compound & symmetry & case & theory & remark & result \\
\hline
Mg2Sc16AlIr15 & P4/mmm & - & ML-r2SCAN & - & bare plasma frequency ω$_{pl}$ 3.09 eV \\
CsRb$_3$Li$_2$Cd$_3$S$_6$ & I$\bar{4}$m2 & neutral S-site vacancy ($\mathrm{V_{S}}$), S-rich & ML-r2SCAN & - & ΔE$_f$ 2.98 eV \\
junction between PbHf$_{0.25}$Sn$_{0.75}$O$_3$ and NaTa$_{0.25}$Sb$_{0.75}$O$_3$ (substrate: KTa$_{0.25}$Sb$_{0.75}$O$_3$(001)) & - & - & an ML model of a dielectric-dependent hybrid + spin-orbit coupling & this method failed a lab check & hole barrier from PbHf$_{0.25}$Sn$_{0.75}$O$_3$ into NaTa$_{0.25}$Sb$_{0.75}$O$_3$ 1.20 eV \\
junction between GaAsSb (Sb fraction 0.0625) and AlP (substrate: InP(001)) & - & - & ML-HSE06 + spin-orbit coupling & this method failed a lab check & electron barrier from GaAs$_{0.9375}$Sb$_{0.0625}$ into AlP 0.05 eV \\
BaMgSn$_2$Se$_6$ & P2$_1$/c & - & ML-r2SCAN, averaged at 300 K, over all directions & - & average hole effective mass 1.36 m_0 \\
crystalline WZrN2 on amorphous SiO2 & - & - & ML-r2SCAN & a learned potential made the glass; this method failed a lab check & effective gate work function φ$_m$,eff 4.40 eV \\
junction between GaAsP (P fraction 0.125) and InAlP (In fraction 0.5) (substrate: GaAs$_{0.6875}$P$_{0.3125}$(001)) & - & - & ML-HSE06 + spin-orbit coupling & this method failed a lab check & hole barrier from GaAs$_{0.875}$P$_{0.125}$ into In$_{0.5}$Al$_{0.5}$P 0.71 eV \\
KH$_2$Br & Cm & - & ML-r2SCAN & - & ε$_∞$ (r2SCAN) 2.38 \\
bct Pa (110)/monoclinic Nb$_2$O$_5$ (100) & - & - & ML-r2SCAN+rVV10 with HSE06 band edges & this method failed a lab check & barrier height Φ$_{Bn}$ 0.27 eV \\
Ti$_3$Nb$_2$CN$_4$ & P$\bar{3}$m1 & (10$\bar{1}$0) surface & ML-RPBE & - & ΔE_O (RPBE) -1.52 eV \\
orthorhombic Mo$_2$C (010) grown on cubic CaO (100) & - & - & ML-r2SCAN+rVV10 & this method failed a lab check & separation work 1.45 J m-2 \\
I4/mmm In(001) on C2/m In2Ge2O7(010) & - & - & ML-r2SCAN+rVV10 with HSE06 band edges & this method failed a lab check & barrier height Φ$_{Bn}$ 0.26 eV \\